Estimated by a model fitted to DFT

Pm-3m RuAl(110) on Pm-3m ScF3(110) by estimated r²SCAN+rVV10 (remark: this method failed a lab check: work of separation) => W_sep 0.6 J/m2
YSi₂(101̄1) (P6/mmm)/AgAlTe₂(101) (I4̄2d) stack by estimated r²SCAN+rVV10 (remark: this method failed a lab check: work of separation) => W_sep 0.7 J/m2
Pca21 ZrO2(100) on P63mc CdSe(11-20) by estimated r²SCAN+rVV10 => W_sep 0.5 J/m2
NiSb₂(101) (Pnnm)/Hf₂Si(001) (I4/mcm) stack by estimated r²SCAN+rVV10 => W_sep 3.5 J/m2
TiGe₂(111) (Fddd)/AuSn(101̄0) (P6₃/mmc) stack by estimated r²SCAN+rVV10 => W_sep 1.3 J/m2
WP₂(010) (Cmc2₁)/Al₂O₃(011̄2) (R3̄c) stack by estimated r²SCAN+rVV10 (remark: this method failed a lab check: work of separation) => W_sep 0.7 J/m2
P2/c InTaO4(010) on Pa-3 MgTe2(100) by estimated r²SCAN+rVV10 => W_sep 1.1 J/m2
Nb(110) (Im3̄m)/ZnGeAs₂(101) (I4̄2d) stack by estimated r²SCAN+rVV10 (remark: this method failed a lab check: work of separation) => W_sep 2.6 J/m2
P6/mmm YSi2(10-11) on Pnma Bi2S3(100) by estimated r²SCAN+rVV10 (remark: this method failed a lab check: work of separation) => W_sep 0.6 J/m2
Zr₅Si₃(0001) (P6₃/mcm)/NbAu₂(101̄0) (P6/mmm) stack by estimated r²SCAN+rVV10 => W_sep 3.9 J/m2
CuMnAs(001) (P4/nmm)/GaTe(201̄) (C2/m) stack by estimated r²SCAN+rVV10 (remark: this method failed a lab check: work of separation) => W_sep 0.7 J/m2
Ru-terminated RuSi(111) with an In(101) overlayer by estimated r²SCAN+rVV10 (remark: this method has passed no lab check, and failed one on pairs that react) => W_sep 2.5 J/m2
PdHg(101) (P4/mmm)/MgTa₂O₆(100) (P4₂/mnm) stack by estimated r²SCAN+rVV10 (remark: this method failed a lab check: work of separation) => W_sep 0.6 J/m2
Pm-3m TaIr3(100) on P42/mnm IrO2(110) by estimated r²SCAN+rVV10 => W_sep 4.2 J/m2
NiB(111) (Cmcm)/Ir₂P(100) (Fm3̄m) stack by estimated r²SCAN+rVV10 => W_sep 5.3 J/m2
Pnma IrSi(101) on I4/mmm Mn2Au(001) by estimated r²SCAN+rVV10 => W_sep 3.6 J/m2
AuSn₄(010) (Ccce)/ZrSiS(001) (P4/nmm) stack by estimated r²SCAN+rVV10 => W_sep 0.5 J/m2
I4/mcm Hf2Ge(211) on Pm-3m HfRu(110) by estimated r²SCAN+rVV10 => W_sep 4 J/m2
Mg(0001) (P6₃/mmc)/Ge₂ON₂(100) (Cmc2₁) stack by estimated r²SCAN+rVV10 (remark: this method failed a lab check: work of separation) => W_sep 3.1 J/m2
Pm-3m LaB6(111) on R-3m Sb(0001) by estimated r²SCAN+rVV10 => W_sep 0.6 J/m2
Na(111) (Im3̄m)/ZnO₂H₂(001) (P2₁2₁2₁) stack by estimated r²SCAN+rVV10 (remark: this method failed a lab check: work of separation) => W_sep 1 J/m2
P63/mcm Sc5Ge3(0001) on P63/mmc Ti(0001) by estimated r²SCAN+rVV10 => W_sep 3.4 J/m2
NbRu(101) (P4/mmm)/Nb₅Te₄(100) (I4/m) stack by estimated r²SCAN+rVV10 => W_sep 1.5 J/m2
Ru(101̄0) (P6₃/mmc)/Rh(111) (Fm3̄m) stack by estimated r²SCAN+rVV10 => W_sep 5.3 J/m2
Na(110) (Im3̄m)/PdGe(111) (Pnma) stack by estimated r²SCAN+rVV10 => W_sep 1.6 J/m2
CuAu₃(110) (Pm3̄m)/Co₂Al₉(101) (P2₁/c) stack by estimated r²SCAN+rVV10 => W_sep 3 J/m2
Cu₂CdSiTe₄(001) (I4̄2m)/Al₄C₃(0001) (R3̄m) stack by estimated r²SCAN+rVV10 => W_sep 0.7 J/m2
Ca₃PN(100) (Pm3̄m)/BaHCl(001) (P4/nmm) stack by estimated r²SCAN+rVV10 => W_sep 0.5 J/m2
HfTe₂(0001) (P3̄m1)/Hf₂Ge(112) (I4/mcm) stack by estimated r²SCAN+rVV10 => W_sep 1.2 J/m2
RuB₂(100) (Pmmn)/Zn(0001) (P6₃/mmc) stack by estimated r²SCAN+rVV10 => W_sep 2.3 J/m2
CaSe(100) (Fm3̄m)/CuAlTe₂(110) (I4̄2d) stack by estimated r²SCAN+rVV10 => W_sep 0.5 J/m2
R-3m RbSmSe2(10-14) on F-43m Li2AgSb(110) by estimated r²SCAN+rVV10 => W_sep 0.6 J/m2